Neural-network predictions for materials that may not exist:

Calculations on a V_O center in tetragonal Ra2MgTi2O7 (P-421m) with ML-DD-RSH-CAM (remark: further charges may be stable) yield a (+/0) CTL above the VBM of 5.25 eV. With ML-HSE06, we obtain for an Al_Sn center in tetragonal Cu2ZnSnS4 (I-42m) (remark: further charges may be stable) a (+/0) CTL above the VBM of 0.01 eV. Calculations on a Cl_O center in monoclinic PbO2 (P21/c) with ML-r²SCAN with HSE06 band edges (remark: further charges may be stable) yield a (+/0) CTL above the VBM of 0.87 eV. With ML-r²SCAN with HSE06 band edges, we obtain for a Zr_La center in double perovskite La2MgGeO6 (remark: further charges may be stable) a (+/0) CTL above the VBM of 4.97 eV.